Estimates, from a fitted model

For each compound: ML-estimated shear modulus [GPa]; ML-estimated room-temperature thermal conductivity [W/(m K)]; ML-estimated point of fusion [kelvin]
NbVRu, 93 23 1980
Er2SrGa2O7, 76 2.7 1912
Ti₂AlO₀.₁₃P₀.₈₇, 90 12 2013
V₁.₉₈Mn₀.₀₂Al₂₀.₂, 45.9 19 1111
ZnGe₂, 33.2 24 647
BiHg2Mn3O7, 41.5 1.6 1344
Zn₂TeH₂O₅, 22.9 1.3 879
Na₀.₉₆₈Ca₀.₀₃₂Fe₀.₉₆₈Mg₀.₀₃₂Ge₂O₆, 46.7 4.5 1350
Mg3Sb1.4925Bi0.4975Te0.003S0.007, 14.8 1.2 1221
YbZnPO [R3̄m, #166], 51 3.8 1789
Sm₃La₅O₁₂ [Ia3̄d, #230], 51 2.7 2377
B₃.₈Zr₀.₂C, 155 39 2567
Nb₀.₉₇Zr₀.₀₃, 34.0 37 2613
Nb₄Co₆Bi₂Pb₂Se₂₁, 23.4 0.9 1167
Cr₂AlAs, 60 6.4 1530
Ni₂As, 38.3 14 1278
Ba0.92Sn3.6Sb8.4Ni4, 43.0 14 1090
Ca₀.₀₀₃₂Mg₀.₀₇₆₈Al₂Zn₀.₇₄Fe₀.₁₈O₄, 103 7.5 2012
Zr₃GeC₂ [P6₃/mmc, #194], 116 27 2670
KCoCO₄, 31.7 3.0 1157
Ge₃As₂, 35.9 6.7 769
InGeW, 82 12 1464
VMoO, 103 17 2176
Ni₃.₀₄Al₀.₈₈Ge₀.₀₀₈Ta₀.₀₇₂ [Pm3̄m, #221], 81 22 1546